Surrogate-model predictions

ML-predicted HSE06 hybrid DFT run on α-Al2O3 (space group R-3c, No. 167), Fe_Al-Li_Al associate finished: binding energy (positive if they attract) (Fermi level at mid-gap) = 0.26 eV
ML-predicted HSE06 hybrid DFT run on 2H-WS2 (space group P63/mmc), Li on W's site next to Nb on W's site finished: binding energy (positive if they attract) (Li_W(0) + Nb_W(-1) + h⁺ → Li_W–Nb_W(0)) = 0.41 eV
ML-HSE06 hybrid DFT run on diamond cubic Si (space group Fd-3m), interstitial Cl next to interstitial Ni finished: binding energy (positive if they attract) (Fermi level at mid-gap) = 0.27 eV
surrogate HSE06 hybrid DFT run on β-Ga2O3 (space group C2/m), interstitial Fe next to interstitial Ni finished: binding energy (positive if they attract) (Fe_i(+1) + Ni_i(+1) → Fe_i–Ni_i(+2)) = -0.21 eV
ML-predicted HSE06 hybrid DFT run on sphalerite ZnTe, F_Te-Cu_i associate finished: binding energy (positive if they attract) (F_Te(-1) + Cu_i(+1) → F_Te–Cu_i(0)) = 1.01 eV
estimated HSE06 hybrid DFT run on monoclinic HfO2, B_Hf-O_i associate (remark: shallow levels aren't counted) finished: transition level above valence band (+2/+1) = 0.55 eV
ML-HSE06 hybrid DFT run on beta-Si3N4 (space group P6_3/m, No. 176), B_Si-Ca_Si associate (remark: shallow levels aren't counted) finished: transition level above valence band (+1/0) = 0.37 eV
estimated HSE06 hybrid DFT run on wurtzite GaN (space group P63mc), Mn on Ga's site next to P on N's site finished: binding energy (positive if they attract) (Mn_Ga(-1) + P_N(0) → Mn_Ga–P_N(-1)) = 0.12 eV
ML-HSE06 hybrid DFT run on ceria (CeO2) (space group Fm-3m), interstitial Cu next to interstitial Li finished: binding energy (positive if they attract) (Cu_i(-1) + Li_i(+1) → Cu_i–Li_i(0)) = 0.54 eV
ML-HSE06 hybrid DFT run on c-boron nitride, complex of zinc at the boron position and tantalum at the boron position finished: binding energy (positive if they attract) (Ta_B(0) + Zn_B(-1) → Ta_B–Zn_B(-1)) = 0.47 eV
estimated r2SCAN meta-GGA run on zinc-blende GaP (space group F-43m, No. 216), migration of the Pd interstitial, charge state 0 finished: migration barrier = 0.44 eV
ML-predicted HSE06 hybrid DFT run on bromellite (BeO), C_Be-N_i associate finished: binding energy (positive if they attract) (C_Be(-2) + N_i(-3) → C_Be–N_i(-5)) = 0.9 eV
ML-HSE06 hybrid DFT run on zinc-blende GaAs (space group F-43m, No. 216), S_As-Cu_i associate (remark: shallow levels aren't counted) finished: transition level above valence band (+2/0) = 0.87 eV
ML-HSE06 hybrid DFT run on wurtzite AlN, Ti_Al-Fe_i associate finished: binding energy (positive if they attract) (between neutral defects) = 0.67 eV
ML-predicted HSE06 hybrid DFT run on cubic CdTe, Na_Cd-K_i associate finished: binding energy (positive if they attract) (Fermi level at the conduction band's bottom) = 0.47 eV
surrogate HSE06 hybrid DFT run on rutile (TiO2), Mg_Ti-Ni_i associate (remark: shallow levels aren't counted) finished: transition level above valence band (-1/-2) = 2.89 eV
surrogate HSE06 hybrid DFT run on 4H-SiC (space group P6_3mc, No. 186), Ga_C-Sc_Si associate (remark: shallow levels aren't counted) finished: transition level below conduction band (0/-1) = 1.72 eV
surrogate HSE06 hybrid DFT run on diamond-cubic Ge (space group Fd-3m), Bi on Ge's site next to a vacancy of Ge (remark: shallow levels aren't counted) finished: transition level above valence band (-1/-2) = 0.42 eV
ML-predicted HSE06 hybrid DFT run on CuAu-I ordered GaInAs2, C_i-C_i associate, chemically ordered alloy finished: binding energy (positive if they attract) (between neutral defects) = 1.85 eV
ML-r2SCAN meta-GGA run on rhombohedral TaLiO3 (space group R3c, No. 161), migration of the Ge interstitial, charge state 0 finished: migration barrier = 0.86 eV
ML-estimated HSE06 hybrid DFT run on zinc-blende ZnS (space group F-43m, No. 216), Ba–vacancy pair moving on the Zn sublattice, charge state -2 finished: migration barrier = 2 eV
ML-HSE06 hybrid DFT run on ZrHfO4 (space group Pc, No. 7), Mg_Zr-V_Hf associate, chemically ordered alloy (remark: shallow levels aren't counted) finished: transition level above valence band (-2/-3) = 2.04 eV
ML-predicted r2SCAN meta-GGA run on rock-salt ZrN (space group Fm-3m, No. 225), Se–vacancy pair moving on the Zr sublattice finished: migration barrier = 3.52 eV
surrogate HSE06 hybrid DFT run on tetragonal ZrO2 (space group P4_2/nmc, No. 137), Si–vacancy pair moving on the O sublattice, charge state -2 finished: migration barrier = 3.16 eV